# Neural-network predictions for materials that may not exist (not calculations)

We ran ML-r2SCAN meta-GGA on tetragonal Li₂NaKS₂O₈ (I4₁/amd, No. 141) and found that its CBM effective mass is 0.57 mₑ.
When orthorhombic CaMn₂V₂O₁₈As₄ (Pmc2₁, No. 26) is calculated with ML-r2SCAN+U, the CBM effective mass is 2.62 mₑ.
When trigonal Gd₂H₂I₃Cl (P3m1, No. 156) is calculated with ML-r2SCAN+rVV10, the CBM effective mass is 9.7 mₑ.
When rhombohedral VRb₃O₃Te (R3c, No. 161) is calculated with ML-r2SCAN+rVV10, the CBM effective mass is 8.7 mₑ.